Neural-network predictions (not simulated directly):

At the ML-r2SCAN+U level, Tl₂Pd₂O₇ [Fd-3m, #227] shows a mean electron mass of 0.53 m_e.